- film of molybdenum on Cd₂SeTe(001): ML-r2SCAN interfacial energy γ 1.3 J/m2
- TaPt3 on Ga2AsSb(110): ML-r2SCAN interfacial energy γ 0.7 J/m2